Estimates, from a fitted model

Each compound, then its ML-estimated band gap [eV]
SbIrSe0.6S0.4: 1.10
Na$_8$GeO$_6$ (#185): 3.53
Cs2SrSnSe4: 2.50
La2ZnRuO6: 0.88
Tl2Te0.3S0.7Br6: 2.22
Ag$_6$BrP$_{0.96}$S$_5$Sb$_{0.04}$: 1.99
La$_7$Si$_4$S$_{16}$Br$_5$: 3.49
CsTaSeO$_6$ (#227): 3.84
SrZrTeO$_6$: 3.98
ZrRb2S3: 2.44
LiLa(SiO$_3$)$_2$: 7.41
Zn$_4$SnSe$_3$O$_{15}$: 3.82
SbSe (#14): 0.89
AsOsO: 1.51
LiSiAgHgS$_4$: 2.43
Cs0.2Na2.8RhCl6: 2.06